Formula	Space group	System	Functional	Remark	Result
Sr2PuRuO6	P21/c	Sr and Pu on each other's sites, charge: 0	ML-r2SCAN	-	energy to exchange two nearby atoms 1.8 eV
amorphous La86Hf14 oxynitride with 30% N	-	-	ML-r2SCAN+rVV10	a learned potential made the glass	Young's modulus 77 GPa
LiCa3YZn3SeS7	Pm	-	ML-r2SCAN	-	electronic permittivity by r2SCAN 5.2
Ca3AgSbO6	R-3c	-	ML-r2SCAN	-	hole mass 3 m_e